Estimated by a model fitted to DFT

CaIn2P2(0001) (P63/mmc) grown on CaH2(001) (Pnma) was studied in ML-estimated r2SCAN+rVV10, where its ideal work of separation equals 1.06 J/m².
K3AuO(110) (Pm-3m) grown on LiZnN(110) (F-43m) was studied in ML-estimated r2SCAN+rVV10, where its ideal work of separation equals 0.96 J/m².
Within ML-estimated r2SCAN+rVV10, P6/mmm HfB2(10-11) on Fm-3m NaF(100) (remark: this method failed a lab check: work of separation) is found to have an ideal work of separation of 0.68 J/m².
Bi3Se4(0001) (R-3m) grown on AuZn(111) (Pm-3m) was studied in ML-estimated r2SCAN+rVV10, where its ideal work of separation equals 0.77 J/m².
Within ML-estimated r2SCAN+rVV10, Ti2O3(0001) (R-3c) grown on CeO2(111) (Fm-3m) (remark: this method failed a lab check: work of separation) is found to have an ideal work of separation of 2.46 J/m².
ThIr5(0001) (P6/mmm) grown on Cu3Au(111) (Pm-3m) was studied in ML-estimated r2SCAN+rVV10, where its ideal work of separation equals 4.17 J/m².
Within ML-estimated r2SCAN+rVV10, Pm-3m YPd3(110) on Pm-3m BaSnO3(110) (remark: this method failed a lab check: work of separation) is found to have an ideal work of separation of 2.28 J/m².
Within ML-estimated r2SCAN+rVV10, Pd4S(001) (P-421c) grown on Co2AlSi2(01-11) (P-3m1) is found to have an ideal work of separation of 3.79 J/m².
Within ML-estimated r2SCAN+rVV10, NbGe2(0001) (P6222) grown on BaNiO3(10-10) (P63/mmc) (remark: this method failed a lab check: work of separation) is found to have an ideal work of separation of 0.85 J/m².
Within ML-estimated r2SCAN+rVV10, W(111) (Im-3m) grown on BeO(10-10) (P63mc) (remark: this method failed a lab check: work of separation) is found to have an ideal work of separation of 1.2 J/m².
Within ML-estimated r2SCAN+rVV10, P6422 TaSi2(10-11) on P63/mmc Sm(0001) is found to have an ideal work of separation of 3.04 J/m².
ScSb(100) (Fm-3m) grown on NaYS2(0001) (R-3m) was studied in ML-estimated r2SCAN+rVV10 (remark: this method failed a lab check: work of separation), where its ideal work of separation equals 0.28 J/m².
TiB2(0001) (P6/mmm) grown on Ta2Si(211) (I4/mcm) was studied in ML-estimated r2SCAN+rVV10, where its ideal work of separation equals 5.03 J/m².
the Pt(001)/NaCl(001) (rock salt type) interface was studied in ML-estimated r2SCAN+rVV10 (remark: this method failed a lab check: a work of adhesion's change between two substrates), where its ideal work of separation equals 0.59 J/m².
Ni(100) (Fm-3m) grown on Ti2C(100) (Fd-3m) was studied in ML-estimated r2SCAN+rVV10, where its ideal work of separation equals 4.14 J/m².
Within ML-estimated r2SCAN+rVV10, P63/mcm Hf5Si3(10-10) on I41/amd TiO2(112) (remark: this method failed a lab check: work of separation) is found to have an ideal work of separation of 2.44 J/m².